Estimates, from a fitted model

compound | ML-estimated highest zone-center phonon frequency [cm⁻¹]
Ca(FeAs3)4: 325
CeVTe3: 221
YCr0.06Ga2.94B4O12: 1378
B1.2C7N6.8: 2390
SbPt3 (No. 223): 186
AgBi(BaSe3)2: 222
BaCaF4: 358
Hg3O4: 702
PrOF: 439
Eu2PtN2: 509
Rh3O4: 633
Ag2CdSnS4: 347
K5ReGeO8: 871
Br18Mn2Pd3Rb2Tl6: 240
LaNb5N9: 821
K2Mn3Be2As4: 494